Predictions of a model fitted to DFT (not calculations):

Compound & Symmetry & Functional & Distance to the next conduction band of its spin [eV] \\
\hline
monoclinic Dy$_2$MoSnO$_6$ & P2$_1$/c & ML-r²SCAN+U & 0.05 \\
tetragonal CrTl$_2$S$_4$ & I4$_1$/amd & ML-r²SCAN+U & 0.01 \\
InVTe2O8 & P21/c & ML-r²SCAN+U & 0.00 \\
FeO2 & Ima2 & ML-r²SCAN+U & 0.19 \\
C24H24RuN6O4 & P-1 & ML-r²SCAN+rVV10 & 0.06 \\
triclinic Na$_2$YCrMo$_2$O$_{12}$ & P-1 & ML-r2SCAN meta-GGA & 0.03 \\
triclinic SrLaMnSnO$_6$ & P1 & ML-r²SCAN+U & 1.11 \\
MnC6O2As6H8 & #15 & ML-r²SCAN+rVV10 & 0.04 \\
tetragonal TaCoIrO$_6$ & P4$_2$nm & ML-r²SCAN+U & 0.01 \\
rhombohedral K$_3$Np$_3$LaSe$_8$ & R-3m & ML-r2SCAN meta-GGA & 0.03 \\
orthorhombic Se$_6$H$_4$CoN$_4$S$_2$ & P2$_1$2$_1$2$_1$ & ML-r²SCAN+rVV10 & 0.01 \\
monoclinic C$_{24}$H$_{22}$Mn$_3$O$_{28}$ & C2 & ML-r²SCAN+rVV10 & 0.08 \\
orthorhombic SrCuPuSe$_3$ & Cmcm & ML-r2SCAN meta-GGA & 0.01 \\
monoclinic Cu$_3$O$_2$(BaO$_3$) & P2$_1$/c & ML-r2SCAN meta-GGA & 0.01 \\
Er3CoAlS7 & P63 & ML-r2SCAN meta-GGA & 0.38 \\
orthorhombic Gd$_2$NpN$_4$ & Pbam & ML-r2SCAN meta-GGA & 0.03 \\
monoclinic Co$_5$O$_8$ & C2 & ML-r²SCAN+U & 0.09 \\
trigonal FeTaI$_6$ & P-31m & ML-r²SCAN+U+rVV10 & 0.06 \\
tetragonal EuMg$_3$GeP$_4$ & I4$_1$/a & ML-r2SCAN meta-GGA & 0.10 \\
Rb2Cr2AsO6 & C2/m & ML-r2SCAN meta-GGA & 0.69 \\
KBCuO3 & C2/m & ML-r2SCAN meta-GGA & 0.03 \\
monoclinic Ba$_3$Co$_2$S$_8$ & C2 & ML-r²SCAN+U & 0.08 \\
trigonal NiThTeO$_6$ & P-31c & ML-r2SCAN meta-GGA & 0.12 \\
triclinic C$_{16}$H$_8$Cl$_2$N$_6$NiO$_4$ & P-1 & ML-r²SCAN+rVV10 & 0.10 \\
triclinic Pb$_2$AcOsO$_6$ & P1 & ML-r2SCAN meta-GGA & 0.15 \\
rhombohedral Sr$_4$CaSb$_2$MoO$_{12}$ & R3m & ML-r²SCAN+U & 0.81 \\
trigonal MnZn$_4$Ge$_2$WO$_{12}$ & P-3 & ML-r²SCAN+U & 0.22 \\
tetragonal Ba$_5$MnSb$_2$O$_{11}$ & I4/mmm & ML-r²SCAN+U & 0.94 \\
monoclinic FrCs$_3$Ru$_2$I$_8$F$_4$ & Pc & ML-r²SCAN+rVV10 & 0.02 \\
VAs2Ru2WO15 & R-3m & ML-r²SCAN+U+rVV10 & 0.05 \\
orthorhombic RhMnSe$_2$Cl & Pnma & ML-r²SCAN+rVV10 & 0.04 \\
monoclinic C$_6$H$_{14}$Br$_2$MnN$_2$O$_4$ & P2$_1$ & ML-r²SCAN+rVV10 & 0.01 \\